ML estimates:

Formula	Space group	Theory	Predicted smallest direct gap including spin–orbit coupling (SOC) [eV]
rhombohedral Mg$_{3}$Zr$_{3}$WN$_{8}$	R-3m	ML-HSE06	1.7
monoclinic CsNaAsTe$_{3}$	C2/m	ML-r2SCAN+rVV10	0.7
rhombohedral CsKPb$_{2}$Cl$_{6}$	R3	ML-HSE06	2.5
tetragonal Mg$_{2}$GaAlTe$_{4}$	I-42m	ML-r2SCAN+rVV10	1.4
Zn3WO6	C2/m	ML-HSE06	3.8
tetragonal Rb$_{2}$KHg$_{2}$Cl$_{7}$	I4/mmm	ML-HSE06	2.9
trigonal K$_{3}$LaSb$_{2}$S$_{6}$	P-3m1	ML-HSE06	2.8
monoclinic Ge$_{8}$H$_{16}$Cl$_{2}$O$_{2}$Pt	C2/c	ML-r2SCAN+rVV10	2.6